Estimates for ideal, clean interfaces

Formula  Functional  Remark  Result
Pm-3n V3Sb(100) on top of Fm-3m SrF2(111)  ML-estimated r2SCAN+rVV10  this method failed a lab check: work of separation  work of separation per unit area 0.83 J m-2
Ce(111)–AlN(10−10) interface  ML-estimated r2SCAN+rVV10  this method failed its lab check  interface separation energy 2.37 J m-2
Pnma SrZrO3(010) on top of I4/mmm Ba2ZrO4(001)  ML-estimated r2SCAN+rVV10  -  work of separation per unit area 2.67 J m-2
Cmcm ZrSi2(010) on Im-3m Fe(110)  ML-estimated r2SCAN+rVV10  -  work of separation per unit area 4.71 J m-2
P6/mmm ThNi2(10-10) on top of Im-3m Cr(110)  ML-estimated r2SCAN+rVV10  -  work of separation per unit area 4.36 J m-2
R-3m NaHoS2(10-14) on Pnma PrScO3(001)  ML-estimated r2SCAN+rVV10  -  work of separation per unit area 1.12 J m-2
R-3m RbHoSe2(0001) on top of P63/mmc LaSeF(10-12)  ML-estimated r2SCAN+rVV10  -  work of separation per unit area 0.49 J m-2
Pb(111) on In2O3(110) (bixbyite structure)  ML-estimated r2SCAN+rVV10  this method failed a lab check: a work of adhesion's change between two substrates  interface separation energy 1.08 J m-2
Fm-3m ZrN(100) on top of Pmc21 InGaN2(010) [wurtzite (10-10)]  ML-estimated r2SCAN+rVV10  this method failed a lab check: work of separation  work of separation per unit area 2.12 J m-2
P4/mmm BaNb7O9(001) on top of C2/m CuAl(001)  ML-estimated r2SCAN+rVV10  -  work of separation per unit area 1.49 J m-2
P-3m1 Ti2O(0001) on top of Pnma YAlO3(110)  ML-estimated r2SCAN+rVV10  this method failed a lab check: work of separation  work of separation per unit area 2.79 J m-2
Pm-3m CoGa(110) on top of P3221 SiO2(10-11)  ML-estimated r2SCAN+rVV10  this method failed a lab check: work of separation  work of separation per unit area 1.74 J m-2
P63/mmc AlTi4N3(0001) on top of C2/m CoGe(100)  ML-estimated r2SCAN+rVV10  -  work of separation per unit area 4.25 J m-2
R-3 BaSnF6(01-12) on P3121 GeO2(01-11)  ML-estimated r2SCAN+rVV10  -  work of separation per unit area 1.35 J m-2
P-421c Pd4S(110) on top of I4/mmm Gd2BiO2(101)  ML-estimated r2SCAN+rVV10  -  work of separation per unit area 2.44 J m-2
I-4 Cu2ZnSnS4(100) on top of R-3m NaLuS2(10-14)  ML-estimated r2SCAN+rVV10  -  work of separation per unit area 0.41 J m-2